Neural-network predictions (not simulated directly):

formula; functional; remark; formation energy [eV/atom]
a-Ge37Te48Se15; ML-r2SCAN+D3; a learned potential made the glass; 0.01